Surrogate-model predictions

Compound; Functional; Remark; Result
cubic strontium fluoride (111) with an orthorhombic barium hydride (001) overlayer; ML-predicted r2SCAN+rVV10; -; interface separation energy 0.56 J/m2
hexagonal terbium(0001) with a cubic Cu3Au(111) overlayer; ML-predicted r2SCAN+rVV10; -; interface separation energy 2.98 J/m2
anti-PbCl2-type cesium sulfide (001) with a stannite silver zinc tin sulfide (001) overlayer; ML-predicted r2SCAN+rVV10; -; interface separation energy 0.72 J/m2
zinc-blende zinc telluride (110) with a tetragonal silver indium selenide (103) overlayer; ML-predicted r2SCAN+rVV10; -; interface separation energy 0.42 J/m2
cubic dititanium carbide (100) with a cubic iron rhodium (110) overlayer; ML-predicted r2SCAN+rVV10; -; interface separation energy 3.59 J/m2
pyrite-type ruthenium ditelluride (100) with an orthorhombic Cu2SnTe3(010) overlayer; ML-predicted r2SCAN+rVV10; this method failed a lab check: work of separation; interface separation energy 0.68 J/m2
monoclinic tantalum trisulfide (10-2) with a tetragonal dizirconium silicide (001) overlayer; ML-predicted r2SCAN+rVV10; -; interface separation energy 3.07 J/m2
film of zirconium(0001) on V-ended SrVO3(001) (cubic perovskite structure); ML-predicted r2SCAN+rVV10; this method has passed no lab check, and failed one on pairs that react; work of interfacial separation per unit area 3.63 J/m2
cubic tantalum carbide (100) with an orthorhombic SRO(100) overlayer; ML-predicted r2SCAN+rVV10; -; interface separation energy 2.07 J/m2
tetragonal zirconia(001) with an orthorhombic Ba2ZnSb2(010) overlayer; ML-predicted r2SCAN+rVV10; -; interface separation energy 0.75 J/m2
film of silver(001) on N-ended ditantalum nitride (0001) (ε-Fe2N structure); ML-predicted r2SCAN+rVV10; this method has passed no lab check, and failed one on pairs that react; work of interfacial separation per unit area 1.38 J/m2
hcp lutetium(0001) with a C15 NdMg2(110) overlayer; ML-predicted r2SCAN+rVV10; -; interface separation energy 2.18 J/m2
W(110) on Al2SiO5(101) (andalusite structure); ML-predicted r2SCAN+rVV10; this method failed a lab check: a work of adhesion's change between two substrates; work of interfacial separation per unit area 1.42 J/m2
I4/mmm TiAl3(001) on I41/amd NbBO4(110); ML-predicted r2SCAN+rVV10; this method failed a lab check: work of separation; interface separation energy 2.24 J/m2
rock-salt thorium monophosphide (100) with a tetragonal iron platinum (001) overlayer; ML-predicted r2SCAN+rVV10; -; interface separation energy 3.3 J/m2
P63/mmc Sr(10-11) on I4/m Ti5Se4(110); ML-predicted r2SCAN+rVV10; -; interface separation energy 1.1 J/m2